Estimates for ideal, clean interfaces

- Pm-3m CoGa(110)/P4/nmm BiOBr(001) stack: estimated r2SCAN+rVV10 (remark: this method failed a lab check: work of separation) interface separation energy 0.29 J/m2
- P4_2/mnm TaO2(110)/Pm-3m LuMg(110) stack: estimated r2SCAN+rVV10 interface separation energy 2.59 J/m2
- P6_3/mmc Ti3AlC2(0001)/P2_1/c Pd7Se2(10-1) stack: estimated r2SCAN+rVV10 interface separation energy 4.64 J/m2
- I4/m Zr5Te4(110)/C2/m Hf2Te(001) stack: estimated r2SCAN+rVV10 interface separation energy 1.52 J/m2
- Fm-3m Pt(100)/Pm-3m ThRh3(111) stack: estimated r2SCAN+rVV10 interface separation energy 4.21 J/m2
- I4/mcm RbN3(101)/Cmcm InI(001) stack: estimated r2SCAN+rVV10 interface separation energy 0.38 J/m2
- P6_3/mmc Tc(10-10)/P6_3/mmc NiSb(10-11) stack: estimated r2SCAN+rVV10 interface separation energy 3.45 J/m2
- R-3m PdCoO2(01-12) on P63mc ZnO(10-10): estimated r2SCAN+rVV10 (remark: this method failed a lab check: work of separation) interface separation energy 1.37 J/m2
- Cmcm CaAg(001)/Im-3m Nb(110) stack: estimated r2SCAN+rVV10 interface separation energy 2.01 J/m2
- P6/mmm VB2(10-12)/Pnma Ni2Si(001) stack: estimated r2SCAN+rVV10 interface separation energy 4.09 J/m2
- Pm-3m ScPt3(111)/P6_3/mmc Ho(0001) stack: estimated r2SCAN+rVV10 interface separation energy 4.04 J/m2
- Fm-3m Rh(111) on Fm-3m Al(111): estimated r2SCAN+rVV10 interface separation energy 4.87 J/m2
- P6_3/mmc TaS2(0001)/P-3m1 Ge2Sb2Te5(0001) stack: estimated r2SCAN+rVV10 (remark: this method failed a lab check: work of separation) interface separation energy 0.35 J/m2
- R-3m B(01-12) on P63/mmc BaNiO3(11-20): estimated r2SCAN+rVV10 interface separation energy 2.79 J/m2
- P4_2/mnm GeO2(101)/P6_3/mmc Na3As(0001) stack: estimated r2SCAN+rVV10 interface separation energy 1.07 J/m2
- R-3 Ba2BiSbO6(01-12)/Cmce Ba2PdF6(100) stack: estimated r2SCAN+rVV10 interface separation energy 1.01 J/m2